Rough figures, taken from calculations and perturbed at random

## 4H-SiC, vacancy on the C site beside a Mg atom occupying a Si site
approximate HSE06 results
association energy for Mg_Si(-1) + v_C(+2) → Mg_Si–v_C(+1): 2.75 eV

## monoclinic HfO2 (space group P21/c), nearest-neighbour pair of Mg at a site normally held by Hf and the Sn_Hf substitutional defect
approximate HSE06 results
transition level above valence band (-2/-4): 5.25 eV

## monoclinic ZrO2 (space group P21/c), complex of F in place of one O atom and Sc at a Zr site
approximate HSE06 results
charge-conserving binding energy for F_O(+1) + Sc_Zr(0) → F_O–Sc_Zr(+1): 0.23 eV

## alpha-Al2O3 (space group R-3c), single Al vacancy as a nearest neighbour of Cl on the O sublattice
approximate HSE06 results
remark: Cl_O–v_Al can rearrange into a lower defect; v_Al can rearrange into a lower defect
binding energy (positive if they attract) (Cl_O(+1) + v_Al(-2) → Cl_O–v_Al(-1)): 3.32 eV